Machine-learning estimates for possibly hypothetical materials (not first-principles results).

Mg2AgGa2 in C2/m; ML-r2SCAN; CIE 1976 lightness 85.2
CaZn2Ag2 in I4/mmm; ML-r2SCAN; CIE 1976 lightness 93.1